Values estimated by a neural network for materials that may not exist (not simulated directly)

Q: What does ML-DFT-r2SCAN give for SnMn₂TiBa₃O₉ (R3)?
A: The predicted energy band gap is 1.72 eV.

Task: estimate the ML-DFT-r2SCAN result for Ag₂PtLa₆ (Amm2).
Answer: predicted energy band gap 0.00 eV

Q: What does ML-DFT-r2SCAN give for Ti₄CaSr₃O₁₂ (Pm)?
A: The predicted energy band gap is 2.52 eV.

Task: estimate the ML-DFT-r2SCAN result for Zn₇AgCa₂ (P4̄m2).
Answer: predicted energy band gap 0.00 eV